These calculated values have been blurred a little, so none is exact

At the approximate HSE06 level, Ar atom at an interstitial site in the 0 charge state in ZnS in F-43m (zinc-blende) (remark: The lowest form's or the saddle's largest moves, in the smaller cell and then in HSE06, add up to over 0.8 Å, so HSE06's value is less sure) shows a migration barrier (in all three dimensions) of 0.4 eV.
According to approximate r2SCAN, mobile interstitial Zr, q = +2 in Si2N2O in Cmc21 (orthorhombic, unpaired electrons: 2) has a hopping barrier for long-range diffusion (along [0 0 1]) of 1.48 eV.